## CaSn3Te4 (space group Pm)
ML-r2SCAN+rVV10 results
mh*: 0.181 m_e

## TiZrO4 (space group P-1), pair of Ti_Zr and Zr_Ti antisite defects, charge: 0
ML-r2SCAN meta-GGA results
site-exchange energy for two neighboring atoms: 0.14 eV

## Be2TiO4 (space group R-3), at 300 K
ML-r2SCAN meta-GGA results
isotopically pure κph: 23.7 W m⁻¹ K⁻¹

## Hf2Fe2SbP (101) (space group Cmce)
ML-r2SCAN meta-GGA results
E_vac − EF: 4.05 eV

## Sr2Nb5O9(001) [P4/mmm]/Au(110) [Fm-3m] interface
ML-r2SCAN+rVV10 results
remark: this method failed a lab check
interface separation energy: 1.70 J/m^2

## MgGa2Te3Se (space group Aem2)
ML-HSE06 hybrid DFT results
predicted band gap: 1.67 eV

## KBe2CoF8 (space group R-3)
ML-r2SCAN+U results
predicted band gap: 3.08 eV

## a-Si0.11As0.26Te0.63
ML-r2SCAN+D3 results
remark: a learned potential made the glass
ΔEf: 0.08 eV per atom

## Sr3ZrN2S2 (space group I4/mmm)
ML-r2SCAN meta-GGA results
bulk modulus: 80 GPa

## LiBa2AsO (space group P2_1/m)
ML-r2SCAN+rVV10 results
heat of formation: -1.86 eV per atom

## BaS3(100) [P-42_1m] on a SrBi2Ta2O9(100) [Cmc2_1] substrate
ML-r2SCAN+rVV10 with HSE06 band edges results
valence-band offset (BaS3 minus SrBi2Ta2O9): 2.06 eV

## HfY/a-HfSiO4, with 4.5 O/nm² at the interface
ML-r2SCAN meta-GGA results
remark: a learned potential made the glass
unrelaxed W_sep: 2.69 J/m^2